Rough figures, taken from calculations and perturbed at random

MoS2 (P63/mmc), He interstitial in the 0 charge state, bulk 2H; approximate r2SCAN; migration barrier (within the (0 0 1) plane) 1.36 eV
c-BAs, V_As defect next to a single B vacancy; approximate HSE06 (remark: v_As–v_B can rearrange into a lower defect; v_As(-1) can rearrange into a lower defect); complex binding energy with E_F at the conduction band's bottom 1.45 eV